The ML-estimated elastic constant C11 of RbNiH3 is 47.9 gigapascals.
The ML-estimated static dielectric constant of TiNbTlO6 is 114.
The ML-estimated volume per atom of SbOF3 is 14.4 Å³.
The ML-estimated energy of formation of LuRhSe3 is -1.23 eV/atom.
The ML-estimated longitudinal sound velocity of ZrMnMo is 5.6 km s⁻¹.
The ML-estimated highest phonon frequency of Rb7Pb4Br21 is 194 cm⁻¹.
The ML-estimated index of refraction of N2H8Pd0.98Mn0.02Cl4 is 1.70.
The ML-estimated band gap of rhombohedral Li3MnZnN3 (R-3) is 1.05 eV.